formula & symmetry & case & functional & result \\
\hline
Na4Sn3F10(001) surface & C2/c & from the bulk band edges & ML-r²SCAN & IP 5.8 eV \\
SmThN2 & R-3m & - & ML-r²SCAN, quasi-harmonic to first order & mean linear thermal expansion coefficient at 300 K from r2SCAN 7 ×10⁻⁶ K⁻¹ \\
Al2SbSe3 & P21/m & - & ML-r²SCAN+rVV10 & modulus of elasticity in shear 13 GPa \\
Tm3Po2Se2 & I4/mmm & - & ML-r²SCAN & Drude plasma energy ħΩ_p 3.3 eV \\